Estimates for ideal, clean interfaces

LuMg(100) [Pm-3m] on top of Nb$_3$Au(100) [Pm-3n] by ML-predicted r²SCAN+rVV10 -> interface separation energy 3.49 J/m2
Ru(0001) on a Cu$_2$O(111) substrate by ML-predicted r²SCAN+rVV10 (remark: this method failed a lab check: a work of adhesion's change between two substrates) -> work of interfacial separation per unit area 2.41 J/m2
Ni$_2$Ge(001) [Pnma] on top of YOF(01-12) [R-3m] by ML-predicted r²SCAN+rVV10 (remark: this method failed a lab check: work of separation) -> interface separation energy 1.15 J/m2
InAs(100) [F-43m] on top of GdInO$_3$(10-10) [P6$_3$cm] by ML-predicted r²SCAN+rVV10 -> interface separation energy 1.28 J/m2
Ni(111) [Fm-3m] on top of La$_2$O$_2$S(01-11) [P-3m1] by ML-predicted r²SCAN+rVV10 (remark: this method failed a lab check: work of separation) -> interface separation energy 1.32 J/m2
HfGe$_2$(010) [Cmcm] on top of RuP$_2$(010) [Pnnm] by ML-predicted r²SCAN+rVV10 (remark: this method failed a lab check: work of separation) -> interface separation energy 2.53 J/m2
BaSnO$_3$(110) [Pm-3m] on top of CaNb$_2$O$_4$(100) [Pbcm] by ML-predicted r²SCAN+rVV10 -> interface separation energy 1.86 J/m2
R-3c LaCuO3(10-14) on Fd-3m HfMo2(100) by ML-predicted r²SCAN+rVV10 -> interface separation energy 5.01 J/m2